Estimates, from a fitted model

# ML-estimated polycrystalline Young's modulus [GPa]; ML-estimated thermal conductivity [W/(m K)]; ML-estimated characteristic Debye temperature [kelvin]; ML-estimated bulk modulus [GPa]; ML-estimated highest zone-centre phonon frequency [cm-1]
RuSi3.8B0.2 237 8 588 164 550
BaNi2N1.9P0.1 118 11 326 90 670
NiFe2B2 282 19 592 228 750
MoMn2B4 400 30 774 242 830
Ta0.76V0.24C 501 27 618 327 710
Hf2Fe4Ge5 203 2.6 377 162 310
Mg1.99Zn0.01Si 107 6.5 573 54 280
P63/mmc GaNb2Sn 173 15 295 134 290